README: all listed values are machine-learned estimates of what the stated method would give and should not be cited as calculations or measurements. Some random noise has been added.

What does ML-HSE06 give for the pairwise binding energy of substitutional Ge on the Mo site adjacent to the Hf adatom in 1L-MoSe<sub>2</sub> (remark: all defects neutral)? 2.59 eV.
What does ML-HSE06 give for the E_bind (neutral defects, positive if bound) of the (Sc_i–Hf_Si) defect complex in zinc-blende SiGe (modeled as an ordered alloy)? about 1.60 eV.
The complex binding energy for neutral defects (energy cost of separating the pair) obtained with ML-HSE06 for interstitial sulfur complexed with interstitial vanadium in zinc-blende SiGe (ordered mixed crystal) is 1.07 eV.
The table lists the ML-HSE06 association energy (energy released on pairing) for neutral pair from neutral constituents for the Ru–Ti complex (Ruᵢ–Ti_{Hf}) in zircon-type HfSiO₄ as 1.87 eV.
Applied to an interstitial W atom at the interface that Ge(111) forms with Y<sub>3</sub>Si<sub>5</sub> (AlB2 type with ordered vacancies) (remark: an idealized interface), ML-r2SCAN gives the segregation energy per atom (most stable interface position minus a position inside the semiconductor) as about -2.2 eV.
ML-r2SCAN+rVV10 relaxed separation energy per unit area for Sr-terminated SrVO<sub>3</sub>(001) coated with Pb(111), with an amount of Cl equivalent to 0.56 ML at the boundary (remark: this method has passed no lab check, and failed one on pairs that react): about 0.4 J/m^2.
Within the ML-HSE06 approximation, the binding energy of the complex for neutral pair from neutral constituents (energy cost of separating the pair) for interstitial Cl next to interstitial Nb in hexagonal La2O3 (P-3m1) takes the value 3.8 eV.
In the ML-HSE06 description of a silicon vacancy next to a substitutional nitrogen impurity at the silicon site in zinc-blende Si0.5Ge0.5 (F-43m, compositionally ordered alloy), the pairing energy (neutral pair from neutral constituents, > 0 is attractive) is 1.1 eV.
System: a pair made of a substitutional carbon atom and a substitutional barium atom in Si; functional: ML-HSE06; binding energy (positive if they attract) (between neutral defects): about 1.5 eV.
For interstitial Ta next to interstitial W in HfZrO4 (Pc, an ordered alloy), we find the ML-HSE06 complex binding energy (isolated defects minus complex) for neutral pair from neutral constituents to be 1.0 eV.
System: the Re<sub>2</sub>P/Si(001) heterointerface hosting an interstitial vanadium atom (remark: an idealized interface); functional: ML-r2SCAN; segregation energy per dopant atom: -2.0 eV.
With the ML-HSE06 functional, the total binding energy (fully separated minus clustered, neutral charge states throughout) for the vacancy-centred P3V cluster in diamond-cubic Ge (Fd-3m) works out to 4.2 eV.
As for Au(001) in contact with MgO(001) across an interface containing Ti at 1/2 monolayer coverage (remark: this method failed a lab check: a work of adhesion's change between two substrates), the interfacial work of separation with ML-r2SCAN+rVV10 comes out at 1.5 J/m^2.
Modelling P on Sn's site next to interstitial Mo in alpha-SnO (P4/nmm) with ML-HSE06, one finds that the complex binding energy (neutral defects, isolated defects minus complex) is 0.9 eV.
Using ML-HSE06, we find that the association energy (positive if bound) for neutral pair from neutral constituents for a vacancy of P next to Cr on In's site in zinc-blende InP (F-43m) is 0.2 eV.
Applied to the (Sn_Sc–Pt_i) defect complex in cubic scandia, ML-HSE06 gives the Eb (neutral defects, positive if bound) as 0.8 eV.
